Output of a DFT surrogate for possibly hypothetical materials (not first-principles results)

ML-r²SCAN+rVV10 run on Pd1 Sn3 (P-3m1) finished: estimated bandgap energy = 0.00 eV
ML-r2SCAN run on Cu9 Se8 (P1), (001)-oriented surface finished: specific surface energy = 0.28 J/m2
ML-r²SCAN+U and HSE06 run on Ru3 S8 Sr2 (C2/m) finished: ε_∞ = 8.8
ML-r2SCAN run on thorium(IV) phosphide (I-43d), temperature: 300 finished: average LTC at room temperature excluding isotope scattering, from r2SCAN Boltzmann transport calculations = 4.7 W m-1 K-1
ML-r²SCAN+U run on Bi1 Ni1 Sb1 Se6 (P42nm) finished: estimated bandgap energy = 0.00 eV
ML-r2SCAN run on amorphous HfSiO4 with a crystalline WAlC2 overlayer (remark: a learned potential made the glass) finished: unrelaxed W_sep = 1.29 J/m2
ML-r²SCAN with HSE06 band edges run on Cs1 In1 Na1 Nb1 O5 (P1), vacant Cs site, at the chemical potential limit most favorable to the defect (remark: further charges may be stable) finished: formation energy with the Fermi level at midgap = 0.63 eV
ML-r²SCAN+rVV10 run on bilayer PdTe (remark: this method failed a lab check) finished: work of separation = 0.761 J/m2